Surrogate-model predictions

With ML-r2SCAN+rVV10, we obtain for a LaPt₂(110) [Fd3̄m]/Zr₃Si(110) [P4₂/n] stack an interface separation energy of 3.83 J m-2.
Calculations on a Zr₃Al₃C₅(0001) [P6₃/mmc]/MnPt(110) [P4/mmm] stack with ML-r2SCAN+rVV10 yield an interface separation energy of 2.96 J m-2.
With ML-r2SCAN+rVV10, we obtain for a SrTl(110) [Pm3̄m]/HfH₂(101) [I4/mmm] stack an interface separation energy of 1.37 J m-2.
Calculations on a SnWO₄(010) [Pnna]/MoSe₂(0001) [P6₃/mmc] stack with ML-r2SCAN+rVV10 yield an interface separation energy of 0.21 J m-2.
Calculations on a Co(100) [Fm3̄m]/Y₃Ge₅(011) [Fdd2] stack with ML-r2SCAN+rVV10 yield an interface separation energy of 3.36 J m-2.
With ML-r2SCAN+rVV10, we obtain for P-62m TaN(10-10) on Pnma PtGe(011) an interface separation energy of 2.79 J m-2.
Calculations on Pm-3m TbHg(100) on P4/mmm TiAlN2(001) [rock salt (100)] with ML-r2SCAN+rVV10 yield an interface separation energy of 2.34 J m-2.
With ML-r2SCAN+rVV10, we obtain for a HfB₁₂(111) [Fm3̄m]/HoTl(111) [Pm3̄m] stack an interface separation energy of 3.8 J m-2.
Calculations on a Ru₇B₃(101̄0) [P6₃mc]/V(110) [Im3̄m] stack with ML-r2SCAN+rVV10 yield an interface separation energy of 5.93 J m-2.
Calculations on a BaI₂(001) [Pnma]/MgB₄(001) [Pnma] stack with ML-r2SCAN+rVV10 yield an interface separation energy of 0.51 J m-2.
With ML-r2SCAN+rVV10, we obtain for P213 RhSi(111) on Fm-3m CaF2(111) (remark: this method failed a lab check: work of separation) an interface separation energy of 0.79 J m-2.
Calculations on a BiOF(001) [P4/nmm]/SrMnO₃(100) [Pm3̄m] stack with ML-r2SCAN+rVV10 yield an interface separation energy of 1.68 J m-2.